# Learned estimates of DFT results for possibly hypothetical materials

[ML-r2SCAN+U on a learned potential's paths] BaCo2GeO6 (Cmcm), Co migration by the vacancy mechanism, charge: 2, path: the easiest: migration barrier Em = 2.32 eV